Estimates, from a fitted model

# ML-estimated band gap [electron-volts]
Sn2SbSe0.57S1.43I3 = 1.55
BaCoS = 0.77
CaLa2Pb3O10 = 2.34
CsLa0.95Ce0.05S2 = 3.45
WS1.4O0.6 = 1.89
Sr2Zn(OH)6 = 5.23
K6P2.46Nb1.54S22 = 2.19
La5Bi2S9Cl3 = 1.93
Lu0.2Er0.8In3S6 = 1.35
Co0.8Al0.2Te1.88 = 0.24
K3Nb2AgS12 = 1.94
In2.4Ga0.6CuS5 = 1.55
KZn0.99Mn0.01F3 = 7.17
ZnTi0.85Sn0.15O3 = 3.42
Fe3WO6 = 1.67
Cd4Cu2GeTe4Se3 = 0.98